# Predictions of a model fitted to DFT for possibly hypothetical materials (not first-principles results)

With ML-r2SCAN+rVV10, we obtain for LiNa3TiSe4 in No. 215 an effective mass of electrons of 3.7 mₑ. With ML-DFT (r2SCAN), we obtain for a neutral vanadium monovacancy (v_V) in vanadium antimonate in No. 60 (μ_V at the V-rich limit) a formation energy E_f of 10.87 eV. Calculations on a Mg monovacancy (V_Mg) in MgMoSO5 in No. 60 with ML-hybrid DFT (HSE06) (remark: further charges may be stable) yield a (−1/0) level relative to the valence band maximum of 0.87 eV. Calculations on the La5Si3/AlGaN2(10-10) interface with ML-DFT (r2SCAN) yield an energy per unit interface area of 0.16 J/m^2. Calculations on the (010) surface of Ga2TeSe in Pnnm with ML-r2SCAN+rVV10 yield an ionisation energy of 5.39 eV. With an ML model of the study of adsorption in HSE06+D4 (starting from r2SCAN's structures), we obtain for the (001) facet of Sr2InFeO5 in No. 74 a ΔE_ads of H (HSE06-D4) of -1.30 eV. Calculations on Sr6PtAu2 in No. 12 with ML-DFT (r2SCAN) yield an unscreened plasma frequency ω_p from the r²SCAN functional of 2.60 eV. Calculations on F-43m CdTe(110) on I41/a NbO2(100) with ML-r2SCAN+rVV10 with HSE06 band edges yield a barrier height for holes going from CdTe to NbO2 of -0.11 eV.